Estimates from a network trained on simulations for real and hypothetical materials (not simulated directly):

Q: What does ML-r²SCAN+rVV10 with HSE06 band edges give for the trigonal Sb<sub>2</sub>Te(0001)/tetragonal AlInAs<sub>2</sub>(100) [zincblende (110)] interface, fit 2 (remark: this method failed a lab check)?
A: The E<sub>c</sub> − E<sub>F</sub> at the interface is 0.8 eV.

Q: What does ML-r²SCAN+rVV10 with HSE06 band edges give for the rhombohedral Sb(0001)/tetragonal SnO<sub>2</sub>(101) interface, fit 3 (remark: this method failed a lab check)?
A: The E<sub>c</sub> − E<sub>F</sub> at the interface is -0.1 eV.

Q: What does ML-r²SCAN+rVV10 with HSE06 band edges give for the orthorhombic Ni<sub>3</sub>B(001)/cubic BP(110) interface, fit 2 (remark: this method failed a lab check)?
A: The E<sub>c</sub> − E<sub>F</sub> at the interface is 1.3 eV.

Task: estimate the ML-r²SCAN+rVV10 with HSE06 band edges result for the TaN(11-20) [P-62m]/cubic BeS(110) interface (remark: this method failed a lab check).
Answer: E<sub>c</sub> − E<sub>F</sub> at the interface 2.4 eV

Q: What does ML-r²SCAN+rVV10 with HSE06 band edges give for the tetragonal TaO<sub>2</sub>(110)/tetragonal AgInS<sub>2</sub>(103) interface (remark: this method failed a lab check)?
A: The E<sub>c</sub> − E<sub>F</sub> at the interface is 0.1 eV.

Task: estimate the ML-r²SCAN+rVV10 with HSE06 band edges result for the pyrochlore Bi<sub>2</sub>Ru<sub>2</sub>O<sub>7</sub>(111)/monoclinic Zn<sub>3</sub>Mo<sub>2</sub>O<sub>9</sub>(001) interface (remark: this method failed a lab check).
Answer: E<sub>c</sub> − E<sub>F</sub> at the interface 1.7 eV

Task: estimate the ML-r²SCAN+rVV10 with HSE06 band edges result for the CsCl-type NdCd(111)/fluorite-type HgF<sub>2</sub>(100) interface (remark: this method failed a lab check; 4f levels left out).
Answer: E<sub>c</sub> − E<sub>F</sub> at the interface -0.2 eV

Q: What does ML-r²SCAN+rVV10 with HSE06 band edges give for the fluorite-type PtIn<sub>2</sub>(111)/hexagonal MgTe(10-10) interface (remark: this method failed a lab check)?
A: The E<sub>c</sub> − E<sub>F</sub> at the interface is 1.8 eV.

Q: What does ML-r²SCAN+rVV10 with HSE06 band edges give for the tetragonal TaP(001)/cubic Ho<sub>2</sub>O<sub>3</sub>(100) interface (remark: this method failed a lab check; 4f levels left out)?
A: The E<sub>c</sub> − E<sub>F</sub> at the interface is 1.6 eV.

Q: What does ML-r²SCAN+rVV10 with HSE06 band edges give for Cmcm ZrSi(010) on I-4 BAsO4(100) (remark: this method failed a lab check)?
A: The E<sub>c</sub> − E<sub>F</sub> at the interface is 1.5 eV.

Q: What does ML-r²SCAN+rVV10 with HSE06 band edges give for the cubic LaNi<sub>2</sub>(110)/cubic SrO(100) interface (remark: this method failed a lab check)?
A: The E<sub>c</sub> − E<sub>F</sub> at the interface is 0.8 eV.

Task: estimate the ML-r²SCAN+rVV10 with HSE06 band edges result for the oP<sub>10</sub>-CrB<sub>4</sub>(001)/trigonal Pd<sub>3</sub>P<sub>2</sub>S<sub>8</sub>(0001) interface (remark: this method failed a lab check).
Answer: E<sub>c</sub> − E<sub>F</sub> at the interface 0.8 eV

Q: What does ML-r²SCAN+rVV10 with HSE06 band edges give for R-3m Y2C(0001) on Fm-3m Rb2PtCl6(111) (remark: this method failed a lab check)?
A: The E<sub>c</sub> − E<sub>F</sub> at the interface is 0.4 eV.

Task: estimate the ML-r²SCAN+rVV10 with HSE06 band edges result for P-421c Pd4S(001) on Cmc21 Bi2SiO5(110) (remark: this method failed a lab check).
Answer: E<sub>c</sub> − E<sub>F</sub> at the interface 1.7 eV

Q: What does ML-r²SCAN+rVV10 with HSE06 band edges give for the hexagonal Hf(0001)/cubic KCl(100) interface (remark: this method failed a lab check)?
A: The E<sub>c</sub> − E<sub>F</sub> at the interface is 1.3 eV.

Task: estimate the ML-r²SCAN+rVV10 with HSE06 band edges result for the cubic ScAl<sub>3</sub>(110)/α-ThSiO<sub>4</sub>(100) interface (remark: this method failed a lab check).
Answer: E<sub>c</sub> − E<sub>F</sub> at the interface 1.8 eV

Q: What does ML-r²SCAN+rVV10 with HSE06 band edges give for Pm-3m NdZn(100) on Pbcn MgTe2O5(110) (remark: this method failed a lab check; 4f levels left out)?
A: The E<sub>c</sub> − E<sub>F</sub> at the interface is 1.2 eV.

Q: What does ML-r²SCAN+rVV10 with HSE06 band edges give for the tetragonal CuAl<sub>2</sub>(110)/orthorhombic BaMgF<sub>4</sub>(010) interface (remark: this method failed a lab check)?
A: The E<sub>c</sub> − E<sub>F</sub> at the interface is 2.2 eV.

Q: What does ML-r²SCAN+rVV10 with HSE06 band edges give for P6/mmm BaAg5(11-21) on F-43m BAs(111)B (remark: this method failed a lab check)?
A: The E<sub>c</sub> − E<sub>F</sub> at the interface is 1.5 eV.

Task: estimate the ML-r²SCAN+rVV10 with HSE06 band edges result for the CsCl-type PrHg(110)/cubic C(110) interface (remark: this method failed a lab check; 4f levels left out).
Answer: E<sub>c</sub> − E<sub>F</sub> at the interface 4.3 eV

Q: What does ML-r²SCAN+rVV10 with HSE06 band edges give for Fm-3m NdSe(100) on R-3 ZnTiO3(0001) (remark: this method failed a lab check; 4f levels left out)?
A: The E<sub>c</sub> − E<sub>F</sub> at the interface is 0.5 eV.

Q: What does ML-r²SCAN+rVV10 with HSE06 band edges give for the δ-Ni<sub>2</sub>Si(100)/tetragonal TeO<sub>2</sub>(101) interface (remark: this method failed a lab check)?
A: The E<sub>c</sub> − E<sub>F</sub> at the interface is 1.7 eV.

Task: estimate the ML-r²SCAN+rVV10 with HSE06 band edges result for the tetragonal NbP(001)/tetragonal La<sub>2</sub>O<sub>2</sub>Te(103) interface (remark: this method failed a lab check).
Answer: E<sub>c</sub> − E<sub>F</sub> at the interface 0.9 eV

Q: What does ML-r²SCAN+rVV10 with HSE06 band edges give for the monoclinic Ta<sub>6</sub>S(001)/hexagonal CdS(10-10) interface (remark: this method failed a lab check)?
A: The E<sub>c</sub> − E<sub>F</sub> at the interface is 0.1 eV.